{"compound": "NiAl(110) on Pd2Si(10−11) (Fe2P structure)", "method": "ML-r2SCAN+rVV10", "remark": "this method failed a lab check", "work of separation [J/m²]": 2.71}
{"compound": "Y-Zn-Ga-Pd compound Y8Zn8GaPd3", "space_group": "P4/mmm, tetragonal", "method": "ML-r2SCAN", "shear modulus [GPa]": 36.1}
{"compound": "Ni-Cu-Be compound NiCu2Be3", "space_group": "P-3m1, trigonal", "method": "ML-r2SCAN", "bulk modulus [GPa]": 170}
{"compound": "NaTaO3/BaSnO3 heterostructure on a (001) LaIn0.5Lu0.5O3 substrate", "method": "an ML model of a dielectric-dependent hybrid + SOC", "remark": "this method failed a lab check", "electron barrier from the first layer into the second [eV]": -1.10}
{"compound": "Sn", "space_group": "I41/amd", "system": "dilute Ga solute", "method": "ML-r2SCAN", "heat of solution from its element [eV]": 0.26}
{"compound": "BeAl2SiN4", "space_group": "I-4, tetragonal", "method": "ML-HSE06 with spin-orbit coupling where it matters, averaged at 300 K, over all directions", "mean hole mass in HSE06 [mₑ]": 1.40}
{"compound": "SiGe (37.5% Ge)/SiGe (53.125% Ge) heterostructure on a (001) Si0.5Ge0.5 substrate", "method": "ML-HSE06 + SOC", "remark": "this method failed a lab check", "electron barrier from the first layer into the second [eV]": 0.14}
{"compound": "PuI2 (2L)", "method": "ML-r2SCAN+rVV10", "remark": "this method failed a lab check", "work of separation [J/m²]": 0.223}
{"compound": "CuZn2GaS4", "space_group": "I-42m", "system": "Li on Zn's site, in the growth that favours it most", "method": "ML-r2SCAN with HSE06 band edges", "remark": "further charges may be stable", "formation energy with Fermi level in mid gap [eV]": -0.15}
{"compound": "Ge(111) contacted by NbPt2", "method": "ML-r2SCAN", "interface energy [J/m²]": 0.65}
{"compound": "crystalline Nb3Ta/HfSiO4 interface", "method": "ML-r2SCAN", "remark": "a learned potential made the glass", "unrelaxed work of separation [J/m²]": 2.30}
{"compound": "Cd3SnO5", "space_group": "Cmcm", "system": "neutral O vacancy, O-rich", "method": "ML-r2SCAN", "formation energy [eV]": 2.83}